Output of a DFT surrogate for known or invented materials (not calculations)

When Nb5Fe5Mo8Au2 (P-3c1) is calculated with ML-PBEsol, the electrical resistivity at 300 K is 90 μΩ·cm.